Surrogate-model predictions

Cu(100) (Fm-3m)/ZnSnSb2(100) (I-42d) junction / surrogate r2SCAN+rVV10 (remark: this method failed a lab check: work of separation) / ideal work of separation 1.57 J m-2
Ni(100) (Fm-3m)/Ge(110) (Fd-3m) junction / surrogate r2SCAN+rVV10 (remark: this method failed a lab check: work of separation) / ideal work of separation 3.55 J m-2
KBrO3(11-20) (R3m)/NdBO3(100) (Pnma) junction / surrogate r2SCAN+rVV10 / ideal work of separation 0.89 J m-2
Im-3m Li(110) on Fdd2 Y3Ge5(001) / surrogate r2SCAN+rVV10 / ideal work of separation 1.95 J m-2
Pnma NdGaO3(110) on R-3 ScCl3(0001) / surrogate r2SCAN+rVV10 / ideal work of separation 0.37 J m-2
Pm-3m TmAu(100) on F-43m ZnTe(110) / surrogate r2SCAN+rVV10 (remark: this method failed a lab check: work of separation) / ideal work of separation 1.72 J m-2
TaAs2(20-1) (C2/m)/TiTc(100) (Pm-3m) junction / surrogate r2SCAN+rVV10 / ideal work of separation 3.8 J m-2
ScS(100) (Fm-3m)/AgYTe2(001) (P-421m) junction / surrogate r2SCAN+rVV10 (remark: this method failed a lab check: work of separation) / ideal work of separation 0.55 J m-2